Estimates, from a fitted model

Columns: ML-estimated mean atomic volume [Å³]; ML-estimated Young's modulus [GPa]; ML-estimated shear modulus μ [GPa]
AlZnNO5: 12.19 72 26.9
Cr$_{2}$PtN$_{2}$O$_{2}$: 10.49 243 98
CsSn$_{3}$SbO$_{6}$: 19.03 58 23.2
Tl$_{6}$SBr$_{4}$: 32.8 17.6 6.6
Cl$_{2}$H$_{6}$HgNOTe$_{6}$: 20.3 23.2 9.1
strontium terbium arsenide (SrTbAs$_{4}$): 24.1 75 30.9
Na$_{3}$H$_{5}$Te$_{4}$O$_{16}$: 11.50 76 30.0
cubic Eu$_{4}$N$_{6}$Rh$_{7}$ (Im$\bar{3}$m): 13.99 168 66
Ba$_{3}$Ir$_{2}$O$_{7}$F$_{2}$: 15.23 82 30.6
K$_{2}$FeC$_{4}$N$_{4}$: 17.95 32.8 13.0
Li3LaSb2: 22.7 76 32.8
orthorhombic HoSBr (Pmmn): 28.9 41.0 16.2
Er$_{4}$I$_{6}$O: 32.4 36.1 14.0
Sn$_{5}$H$_{5}$INCl: 21.1 25.7 10.2
Mn$_{2}$Cu$_{10}$S$_{4}$Cl$_{7}$O$_{16}$: 15.56 44.0 17.1
cesium ozonide: 21.4 16.8 6.2
intermetallic ZrAl$_{2.85}$Pt$_{0.15}$: 17.21 199 82
Nd0.85Gd0.15BrO4: 15.31 70 27.6
TbAl2Zn2: 18.59 134 54
niobium nickel silicide (NbNiSi$_{2}$): 13.54 284 110
monoclinic C$_{5}$H$_{8}$I$_{3}$InAs (Pm): 17.77 12.2 4.90
intermetallic Ba$_{3}$In$_{12}$Cu$_{3}$Pt$_{4}$: 22.6 89 33.6
CuO3Yb (P21/c): 11.08 168 64
Sr3Ta2ZnO9: 12.89 165 64